formula & symmetry & system & theory & remark & result \\
\hline
HfGeSe4 & No. 14 & at 300 K & ML-r²SCAN & - & isotopically pure lattice thermal conductivity 2.40 W/(m K) \\
interface between Hf5Sn3 and AlP(001) & - & - & ML-r²SCAN & - & interface energy 0.42 J/m² \\
Nb6SiC4 & Cmcm & (130) surface & ML-r²SCAN & - & work function 4.01 eV \\
CsLiMgH4 & P4/nmm & - & ML-r²SCAN & - & energy of formation -0.34 eV/atom \\
ScNiC2 & No. 38 & - & ML-r²SCAN & - & plasma frequency 3.35 eV \\
In0.125Al0.875N/Al0.75Ga0.25N on GaN(0001) & - & - & ML-HSE06 with spin–orbit coupling & this method failed a lab check & hole barrier from the first layer into the second -0.04 eV \\
CrRuN2 & No. 164 & (01-13) surface & ML-r²SCAN & - & work function 4.38 eV \\
N6I6 & No. 14 & - & ML-r²SCAN+rVV10 & - & bulk modulus 9.3 GPa \\